Estimated by a model fitted to DFT

α-quartz GeO2 (space group P3121), Cd on Ge's site next to Mg on Ge's site by ML-predicted HSE06 => Eb (Cd_Ge[0] + Mg_Ge[+] -> (Cd_Ge-Mg_Ge)[+], positive if bound) 2.21 eV
SiC (space group F-43m), Ti migration by the interstitial mechanism, 3C, charge 0 by ML-r2SCAN => migration barrier 2.27 eV
beta-Si₃N₄ (space group P6₃/m), Lu–Zr complex (Lu_Si–Zr_Si) by estimated HSE06 (remark: shallow levels aren't counted) => (0/-) level relative to the valence band maximum 0.98 eV
B1 MgO, Be–F complex (Be_Mg–F_O) by ML-predicted HSE06 (remark: shallow levels aren't counted) => (0/-) level's depth below the conduction band minimum 0.12 eV
zircon-type HfSiO₄, F–Ga complex (F_O–Ga_Si) by ML-HSE06 => Eb (F_O[+] + Ga_Si[0] -> (F_O-Ga_Si)[+], positive if bound) 0.75 eV
monoclinic HfO₂, Al–Cu complex (Al_Hf–Cuᵢ) by surrogate HSE06 (remark: shallow levels aren't counted) => (+/0) level relative to the valence band maximum 2.87 eV
Al₂O₃ (space group C2/m), interstitial Cr (Crᵢ) diffusion, θ-phase, +1 charge state by ML-estimated HSE06 => migration barrier 0.43 eV
alpha-SnO (space group P4/nmm), Mg on Sn's site next to Re on Sn's site by ML-predicted HSE06 (remark: shallow levels aren't counted) => (+/0) level's depth below the conduction band minimum 0.16 eV
zinc-blende ZnS, C–Na complex (Cᵢ–Naᵢ) by surrogate HSE06 => Eb (Cᵢ[2+] + Naᵢ[+] -> (Cᵢ-Naᵢ)[3+], positive if bound) -0.66 eV
BeO (space group P6₃mc), interstitial W (Wᵢ) diffusion, wurtzite, +3 charge state by estimated r2SCAN => migration barrier 2.51 eV
c-Si, vanadium substitutional complexed with H in an interstitial position by surrogate HSE06 => Eb (vanadium_Si[0] + Hᵢ[0] -> (vanadium_Si-Hᵢ)[0], positive if bound) 1.46 eV
WSe₂ (space group P6₃/mmc), interstitial Zr (Zrᵢ) diffusion, bulk 2H, +2 charge state by ML-HSE06 => migration barrier 1.71 eV
TiN (space group Fm-3m), Zn migration by the vacancy mechanism, rock-salt, on N's site, paired with a vacancy of N by ML-estimated r2SCAN => migration barrier 3.53 eV
InGaZnO₄ (space group P2/m), Li–P complex (Li_Zn–P_Zn), an ordered alloy by estimated HSE06 (remark: shallow levels aren't counted) => (2+/0) level relative to the valence band maximum 2.66 eV
diamond-cubic Ge, S–Li complex (S_Ge–Liᵢ) by estimated HSE06 => Eb (neutral defects, positive if bound) 0.61 eV
C (space group Fd3̄m), Mg–Fe complex (Mg_C–Feᵢ) by ML-predicted HSE06 => Eb (Fermi energy at mid-gap, positive if bound) 4.32 eV